| compound | space group | system | method | ionisation energy [eV] |
|---|---|---|---|---|
| MgIn2Se4 | Fd-3m | (211) surface, from the bulk band edges | ML-r2SCAN | 6.62 |